| formula | symmetry | method | ion-clamped dielectric constant |
|---|---|---|---|
| tetragonal Cd3HgTe4 | I-42m | ML-r2SCAN+U and HSE06 | 7.95 |
| triclinic C14H10ClNO3S | P-1 | ML-DFT-r2SCAN | 3.02 |
| In3Fe20Si3O34 | P63/mcm | ML-r2SCAN+U | 5.45 |
| MgMnSc2O6 | P21/c | ML-DFT-HSE06 | 4.76 |
| CaAl2O4 | P21 | ML-DFT-r2SCAN | 2.79 |
| tetragonal ZnMg15S16 | P4_1 | ML-DFT-r2SCAN | 4.54 |
| orthorhombic BaSe4O13 | P2_12_12_1 | ML-DFT-r2SCAN | 2.82 |
| monoclinic Np4CuO11 | Cm | ML-DFT-HSE06 | 4.92 |
| rhombohedral ZnYAsO | R-3 | ML-DFT-HSE06 | 7.99 |
| monoclinic GaKHP3O10 | C2 | ML-DFT-HSE06 | 2.44 |
| orthorhombic BiAsS3 | Pnma | ML-DFT-HSE06 | 11.1 |
| orthorhombic ReNaLiH9 | Pnma | ML-DFT-HSE06 | 3.08 |
| monoclinic PdCu4Ba10O16 | C2/m | ML-DFT-HSE06 | 4.53 |
| rhombohedral YCaAsTe | R3m | ML-DFT-HSE06 | 8.3 |
| trigonal TlLi4Br5 | P3m1 | ML-DFT-HSE06 | 3.03 |
| rhombohedral CrNaSe2 | R-3m | ML-r2SCAN and HSE06 | 7.32 |
| triclinic Cd11Be6B8O29 | P-1 | ML-DFT-HSE06 | 3.28 |
| RuBr2 | P6222 | ML-DFT-HSE06 | 6.20 |
| orthorhombic Zn4IBrN2 | Pnma | ML-DFT-r2SCAN | 5.41 |
| orthorhombic In7Y7As4S51 | P2_12_12 | ML-DFT-r2SCAN | 5.08 |
| rhombohedral AgSr3Rb12ClF18 | R-3c | ML-DFT-HSE06 | 1.99 |
| RbCF5 | Cmce | ML-DFT-HSE06 | 1.86 |
| monoclinic Zr2CaAg2F14 | C2 | ML-DFT-HSE06 | 2.52 |
| tetragonal Pb3GeS4 | P4/mmm | ML-DFT-HSE06 | 16.5 |
| monoclinic NpAcLiO5 | C2/c | ML-DFT-HSE06 | 3.83 |
| monoclinic Al3YN4 | Cm | ML-r2SCANh | 4.78 |
| monoclinic URb2I4F2 | C2/m | ML-DFT-HSE06 | 3.20 |
| monoclinic SrFeBV2O10H2 | C2/c | ML-r2SCAN+U and HSE06 | 3.60 |
| cubic K2LiFeC6N6 | Fm-3m | ML-DFT-HSE06 | 2.37 |
| CuZnVO4 | R-3 | ML-DFT-HSE06 | 4.75 |
| La2V2O7 | Fd-3m | ML-PBEsol+U | 7.18 |
| orthorhombic Sc2LaN3 | Immm | ML-DFT-r2SCAN | 9.7 |